{"formula": "trigonal Cu2LiSe2(20-21) surface", "sg": "P-3m1", "xc": "ML-r²SCAN", "surface energy per unit area [J/m²]": 0.35}
{"formula": "Ca2Na2HfS5", "sg": "C2/m", "case": "(100) surface", "xc": "ML-RPBE", "RPBE adsorption energy of H [eV]": 1.35}
{"formula": "amorphous Sb7Se47Ge46", "xc": "ML-r²SCAN with HSE06's shift", "remark": "a learned potential made the glass; this method failed a lab check", "predicted E_Tauc [eV]": 0.83}
{"formula": "monoclinic Al9MgPd3", "sg": "C2/m", "xc": "ML-r²SCAN", "predicted VBM–CBM gap [eV]": 0.00}
{"formula": "monoclinic BrCl3Ru", "sg": "C2/m", "xc": "ML-r²SCAN+rVV10", "isotropic average of the lattice thermal conductivity tensor at 300 K without isotopic disorder (phonon Boltzmann equation, r2SCAN meta-GGA) [W/(m K)]": 2.81}
{"formula": "PrOCl(001)/BaSnO3(110) stack, lattice match 3", "xc": "ML-r²SCAN+rVV10 with HSE06 band edges", "remark": "4f levels left out", "valence-band offset (PrOCl minus BaSnO3) [eV]": 0.21}
{"formula": "Sn(100) on ZrO2(−111) (baddeleyite structure)", "xc": "ML-r²SCAN+rVV10", "remark": "this method failed a lab check", "ideal work of separation (W_sep) [J/m²]": 0.57}
{"formula": "a-NiSiBC (atomic ratio Ni:Si:B:C = 4:80:7:9, ρ = 2.429 g/cm³)", "xc": "ML-r²SCAN", "remark": "a learned potential made the glass", "total dielectric constant (electronic + ionic)": 19.4}
{"formula": "hexagonal CdSe(10-10) surface", "sg": "P6_3mc", "xc": "an ML model of the study of adsorption in HSE06+D4 (starting from r²SCAN's structures)", "hydrogen adsorption energy E_ads at the HSE06-D4 level [eV]": 1.33}
{"formula": "orthorhombic CrFe2Ir3(111) surface", "sg": "Cmmm", "xc": "ML-r²SCAN", "surface energy per unit area [J/m²]": 2.70}
{"formula": "Pd(111) on RhSi(001) (FeSi structure)", "xc": "ML-r²SCAN+rVV10", "remark": "this method failed a lab check", "ideal work of separation (W_sep) [J/m²]": 3.78}
{"formula": "tetragonal BaPd4Se2", "sg": "P4_2/mnm", "xc": "ML-r²SCAN", "bare plasma frequency ωpl [eV]": 2.87}
{"formula": "In0.1875Al0.75Ga0.0625As/Al0.8125Ga0.1875As on GaAs(001)", "xc": "ML-HSE06 with spin–orbit coupling", "remark": "this method failed a lab check", "conduction-band offset (Al0.8125Ga0.1875As minus In0.1875Al0.75Ga0.0625As) [eV]": 0.01}
{"formula": "cubic FeSc", "sg": "Pm-3m", "case": "Fe–Sc exchange defect, charge: 0", "xc": "ML-r²SCAN", "energy cost of swapping two nearby atoms [eV]": 1.61}
{"formula": "orthorhombic O8SbSr4Tm(010) surface", "sg": "Cmmm", "case": "from the bulk band edges", "xc": "ML-r²SCAN", "remark": "4f levels left out", "valence band maximum below the vacuum level [eV]": 4.24}
{"formula": "tetragonal InN3Ra3", "sg": "P4/mmm", "xc": "ML-r²SCAN", "rigidity modulus [GPa]": 21.8}
{"formula": "orthorhombic As(112) surface", "sg": "Pnnm", "xc": "ML-r²SCAN", "valence band maximum below the vacuum level [eV]": 5.09}
{"formula": "orthorhombic Ag2Br2ClCu", "sg": "Cmc2_1", "xc": "ML-r²SCAN+rVV10", "electron band mass [m0]": 0.31}
{"formula": "triclinic C12H10Cl3O2Sb", "sg": "P-1", "xc": "ML-HSE", "predicted VBM–CBM gap [eV]": 3.61}
{"formula": "triclinic Al2Ba3O12SrTa2", "sg": "P-1", "xc": "ML-HSEsol", "optical permittivity ε_opt": 4.08}
{"formula": "trigonal Be2RaSb2", "sg": "P-3m1", "xc": "ML-r²SCAN+rVV10", "electron band mass [m0]": 0.38}
{"formula": "monolayer ZrS3 on Ag(100)", "xc": "ML-r²SCAN+rVV10 with HSE06 band edges", "remark": "this method failed a lab check", "φBn [eV]": 0.09}
{"formula": "AgCuAl2S4", "sg": "I-42m", "case": "Cd on Ag's site", "xc": "ML-r²SCAN with HSE06 band edges", "remark": "further charges may be stable", "donor level (+/0) above Ev [eV]": 2.42}
{"formula": "tetragonal O3SnSr", "sg": "I4/mcm", "case": "Al replacing Sn (Al_Sn), in the growth regime where the defect forms most readily", "xc": "ML-r²SCAN with HSE06 band edges", "remark": "further charges may be stable", "E_form (EF at midgap) [eV]": 0.97}
{"formula": "trigonal MgO6PtTe", "sg": "P312", "xc": "ML-r²SCAN+rVV10", "formation energy from the elements [eV atom⁻¹]": -1.44}
{"formula": "orthorhombic O8Ta2Zr(001) surface", "sg": "F222", "case": "from the bulk band edges", "xc": "ML-HSE", "valence band maximum below the vacuum level [eV]": 9.45}
{"formula": "triclinic Ti3ZnZr", "sg": "P-1", "xc": "ML-r²SCAN", "bare plasma frequency ωpl [eV]": 1.97}
{"formula": "orthorhombic B4Mg2Re3Ti6", "sg": "Immm", "xc": "ML-r²SCAN", "bare plasma frequency ωpl [eV]": 2.78}
{"formula": "orthorhombic AlLaO3(102) surface", "sg": "Pnma", "xc": "ML-r²SCAN", "valence band maximum below the vacuum level [eV]": 6.29}
{"formula": "trigonal Ba2KP6Pt4Sr2Zn2", "sg": "P-3m1", "xc": "ML-r²SCAN", "rigidity modulus [GPa]": 36.2}
{"formula": "orthorhombic Al4CaSe7(010) surface", "sg": "Pmn2_1", "xc": "ML-r²SCAN", "surface energy per unit area [J/m²]": 0.42}
{"formula": "LaBiHf2O7", "sg": "Cc", "case": "(010) surface", "xc": "ML-r²SCAN", "valence band maximum below the vacuum level [eV]": 5.94}